Machine-learning estimates, not calculations

trigonal Ta2C(0001)/tetragonal Pt3Ge(211) junction by ML-r2SCAN+rVV10 -> work of separation 5.23 J/m²
cubic Pd(100)/orthorhombic Cs2Se3(110) junction by ML-r2SCAN+rVV10 (remark: this method failed a lab check: work of separation) -> work of separation 1.37 J/m²
tetragonal W5Si3(100)/rhombohedral BaSnF6(11-20) junction by ML-r2SCAN+rVV10 (remark: this method failed a lab check: work of separation) -> work of separation 0.83 J/m²
orthorhombic AgCd2GaS4(100)/trigonal CaIr2P2(10-10) junction by ML-r2SCAN+rVV10 -> work of separation 1.34 J/m²
Pb(111)/CaTiO3(100) (orthorhombic perovskite type) interface by ML-r2SCAN+rVV10 (remark: this method failed a lab check: a work of adhesion's change between two substrates) -> work of separation 0.43 J/m²
orthorhombic Cu2GeTe3(101)/monoclinic NbTe2(20-1) junction by ML-r2SCAN+rVV10 -> work of separation 0.46 J/m²
Cmcm FeAl6(111) on Fm-3m Na2Se(111) by ML-r2SCAN+rVV10 (remark: this method failed a lab check: work of separation) -> work of separation 0.46 J/m²
P63/mmc LiO(11-20) on R-3c LaAlO3(11-20) by ML-r2SCAN+rVV10 -> work of separation 2.15 J/m²
R-3m Bi2Te2S(0001) on P-31m InSiTe3(0001) by ML-r2SCAN+rVV10 -> work of separation 0.32 J/m²
W(110) (Im-3m)/cubic CsPbCl3(100) junction by ML-r2SCAN+rVV10 (remark: this method failed a lab check: work of separation) -> work of separation 1.08 J/m²
trigonal SiTe2(0001)/hexagonal Dy(0001) junction by ML-r2SCAN+rVV10 -> work of separation 2.4 J/m²
hexagonal NbSi2(10-10)/monoclinic HgCdO2(11-1) junction by ML-r2SCAN+rVV10 (remark: this method failed a lab check: work of separation) -> work of separation 2.67 J/m²
tetragonal Y2BiO2(001)/cubic CaO(100) junction by ML-r2SCAN+rVV10 (remark: this method failed a lab check: work of separation) -> work of separation 0.49 J/m²
tetragonal Pa(110)/hexagonal ZnO(0001)A junction by ML-r2SCAN+rVV10 (remark: this method failed a lab check: work of separation) -> work of separation 4.12 J/m²
tetragonal Hf2Ge(112)/hexagonal GaN(10-10) junction by ML-r2SCAN+rVV10 (remark: this method failed a lab check: work of separation) -> work of separation 3.23 J/m²
cubic Cu(111)/tetragonal Sm2O2Te(103) junction by ML-r2SCAN+rVV10 (remark: this method failed a lab check: work of separation) -> work of separation 1.2 J/m²